Predictions of a model fitted to DFT for possibly hypothetical materials (not first-principles results):

formula & space group & method & remark & estimated band gap [eV] \\
\hline
Si$_{28}$H$_{46}$Li$_{2}$S$_{4}$ & P6$_{3}$/m & ML-DFT-HSE06 & - & 3.90 \\
Ba$_{3}$TlIn$_{2}$BiO$_{9}$ & Pm & ML-DD-RSH-CAM with spin-orbit coupling & - & 2.32 \\
Rb2GeTeSe2 & C2/m & ML-DD-r2SCANH with spin-orbit coupling & - & 2.81 \\
SnSb$_{2}$Te$_{6}$ & C2/c & ML-DFT-HSE06 & - & 0.23 \\
Na3PrCl6 & P21/c & ML-DFT-HSE06 & 4f levels left out & 6.40 \\
CsRb2VSe3S & Pnma & ML-G0W0 with spin-orbit coupling & - & 3.05 \\
CsAc2TlF9 & C2/c & ML-DFT-HSE06 & - & 2.69 \\
La$_{3}$Ge$_{6}$N$_{11}$ & C2/c & ML-DFT-HSE06 & - & 3.86 \\
La$_{5}$Mn$_{5}$O$_{16}$ & P1 & ML-DFT-HSE06 & - & 0.42 \\
RbBaUSe$_{4}$ & C2/m & ML-DFT-HSE06 & - & 1.75 \\
C$_{20}$H$_{13}$P$_{3}$S & P-1 & ML-DFT-HSE06 & - & 3.40 \\
Li3SbO4 & P2/c & ML-DFT-HSE06 & - & 5.12 \\
HgRu$_{4}$(AsO$_{4}$)$_{6}$ & R-3 & ML-DFT-HSE06 & - & 2.12 \\
Mg$_{2}$Be$_{3}$Ga$_{4}$Ge$_{2}$P$_{12}$ & Cm & ML-DFT-HSE06 & - & 1.16 \\
MgCo3Zn2 & P6222 & ML-DFT-HSE06 & - & 0.00 \\
Cs$_{6}$Be$_{2}$CoBi$_{6}$Se$_{15}$ & P3 & ML-DFT-HSE06 & - & 2.01 \\